# Values estimated by a neural network (not simulated directly)

With ML-r2SCAN, we obtain for V_{As}[0] in Zr2AsO2 (I4/mmm) (As-rich conditions) a formation energy of 2.72 eV.